Estimates, from a fitted model

Columns: ML-estimated a lattice parameter [Å]; ML-estimated room-temperature thermal conductivity [W/(m K)]; ML-estimated polycrystalline bulk modulus [gigapascals]; ML-estimated Young's modulus [GPa]
cubic Sr2Hf0.5Ti1.5O6 (#221), 4.088 5.8 163 263
tetragonal Ga2S5Sr4Te2 (#127), 9.19 0.91 43.6 59
CuN5Ce6Se (P42/n), 8.13 2.29 109 136
NdSiRh3 (Pm-3m), 4.310 18.0 154 151
cubic Ce2CuS4 (#227), 10.35 1.66 73 80
tetragonal V0.03La1.97SrCu2O6.03 (#139), 3.887 3.05 119 173
cubic Gd1.82La0.18O3 (#206), 11.32 4.58 134 152
tetragonal DyFe2P2 (#139), 3.805 11.9 108 208